Throughout this document, values are a machine-learned model's estimates of what the named functional would produce, not calculations or measurements. Some random noise has been added.

The ML-r2SCAN prediction for the work of separation of TiAl(101) on TaN-ended Ta2N(11-21) (ε-Fe2N structure) with Ti at a dose of 8.8e14 cm^-2 where the two meet (remark: not checked against measurements) is about 3.3 J/m².
The table lists the ML-r2SCAN+rVV10 relaxed adhesion energy (work per area to split the interface, minimized over which surface keeps the impurity) for the interface between Co(0001) and Ti-ended tetragonal perovskite-type PbTiO3(100) containing a sheet density of 9.2e14 C atoms per cm² (remark: this method failed a lab check: a work of adhesion's change between two substrates) as about 1.04 J/m².
The short answer is that the ML-r2SCAN+rVV10 relaxed interfacial work of separation for Bi(0001)/AlN(10-10) (wurtzite structure) with 8.3 atoms/nm² of N between film and substrate (remark: this method failed its lab check) is 0.4 J/m².
Method: ML-r2SCAN; property: work of separation (relaxed, with the impurity staying on whichever surface gives the lower energy); structure: Rh(111) on Sr-ended SrHfO3(101) (orthorhombic perovskite structure) with Cr at an areal density of 13.6 nm^-2 where the two meet (remark: not checked against measurements); value: about 1.7 J/m2.
The ML-r2SCAN+rVV10 result for the work of separation (relaxed, with the impurity staying on whichever surface gives the lower energy) of Pd(111) in contact with sinoite-type Si2N2O(110) across an interface containing Mg at a dose of 9.9e14 cm^-2 (remark: this method failed its lab check) is 2.31 J/m².
Entry for Ag(111) bonded to Zr-ended aluminium diboride-type ZrB2(0001) with S at 8.2 atoms per nm² in between (remark: this method has passed no lab check, and failed one on pairs that react): ML-r2SCAN+rVV10 work of separation = 1.06 J/m².
The ML-r2SCAN data give the relaxed separation work for the Na(110)/LaAlO3(10-10) (rhombohedral perovskite structure) boundary decorated with F at 10.7 atoms per nm² (remark: not checked against measurements) as about 1.21 J/m².
With ML-r2SCAN+rVV10, the relaxed film-substrate work of separation for Au(001) bonded to CaMoO4(001) (scheelite structure) with 1.1e15 atoms/cm² of H in between (remark: this method failed a lab check: a work of adhesion's change between two substrates) is 0.4 J/m².
